Estimates for ideal, clean interfaces

surrogate r²SCAN+rVV10 gives FePt (101) [P4/mmm] on a TbVO₄ (100) [I4₁/amd] substrate (remark: this method failed a lab check: work of separation) an ideal work of separation of 1.14 J/m².
surrogate r²SCAN+rVV10 predicts that TiB₂ (0001) [P6/mmm] on a BaI₂ (001) [Pnma] substrate (remark: this method failed a lab check: work of separation) has an ideal work of separation of 1.2 J/m².
surrogate r²SCAN+rVV10 predicts that Ti₃AlC₂ (0001) [P6₃/mmc] on a CsICl₂ (01-12) [R-3m] substrate (remark: this method failed a lab check: work of separation) has an ideal work of separation of 3.14 J/m².
surrogate r²SCAN+rVV10 gives P63/mmc Nb2GaC(0001) on P6222 TaGe2(10-10) an ideal work of separation of 3.82 J/m².
surrogate r²SCAN+rVV10 predicts that Cu (110) [Fm-3m] on a ScNiSb (110) [F-43m] substrate (remark: this method failed a lab check: work of separation) has an ideal work of separation of 2.65 J/m².
surrogate r²SCAN+rVV10 gives YAg (111) [Pm-3m] on a TiRu (100) [Pm-3m] substrate an ideal work of separation of 3.5 J/m².
surrogate r²SCAN+rVV10 predicts that CaF₂ (110) [Fm-3m] on a B₆As (10-11) [R-3m] substrate has an ideal work of separation of 0.36 J/m².
surrogate r²SCAN+rVV10 gives ZnO (11-20) [P6₃mc] on a CaZn₂P₂ (10-11) [P-3m1] substrate an ideal work of separation of 1.25 J/m².
surrogate r²SCAN+rVV10 predicts that Ge (100) [Fd-3m] on a NaAlF₄ (010) [Cmcm] substrate has an ideal work of separation of 0.2 J/m².
surrogate r²SCAN+rVV10 gives SrAg₅ (0001) [P6/mmm] on a CaCO₃ (0001) [R-3c] substrate (remark: this method failed a lab check: work of separation) an ideal work of separation of 0.69 J/m².
surrogate r²SCAN+rVV10 predicts that CuPd (110)/Y₂SiO₅ (001) (remark: this method failed a lab check: a work of adhesion's change between two substrates) has an ideal work of separation of 1.06 J/m².
surrogate r²SCAN+rVV10 gives PbSe (100) [Fm-3m] on a BaAgP (10-10) [P6₃/mmc] substrate an ideal work of separation of 0.79 J/m².
surrogate r²SCAN+rVV10 gives I-42m Zr3GeO8(001) on I41/a BaWO4(001) an ideal work of separation of 0.88 J/m².
surrogate r²SCAN+rVV10 gives MgCu₂ (111) [Fd-3m] on a MgO₂H₂ (0001) [P-3m1] substrate (remark: this method failed a lab check: work of separation) an ideal work of separation of 0.91 J/m².
surrogate r²SCAN+rVV10 predicts that WC (10-10) [P-6m2] on an IrGe (011) [Pnma] substrate has an ideal work of separation of 2.87 J/m².
surrogate r²SCAN+rVV10 gives Pd₁₆S₇ (110) [I-43m] on a TmMg (110) [Pm-3m] substrate an ideal work of separation of 3.74 J/m².